Estimates for ideal, clean interfaces

film of cubic DyH2(111) on hexagonal GaN(0001)A by ML-estimated r2SCAN+rVV10 (remark: this method failed a lab check: work of separation) => interface separation energy 2.76 J m-2
La(111) bonded to olivine-structured BeAl2O4(101) by ML-estimated r2SCAN+rVV10 (remark: this method failed a lab check: a work of adhesion's change between two substrates) => work of interfacial separation per unit area 1.76 J m-2
film of cubic BaF2(110) on tetragonal MgH2(100) by ML-estimated r2SCAN+rVV10 => interface separation energy 0.74 J m-2
film of hexagonal Zr(0001) on cubic CsPbCl3(100) by ML-estimated r2SCAN+rVV10 (remark: this method failed a lab check: work of separation) => interface separation energy 1.98 J m-2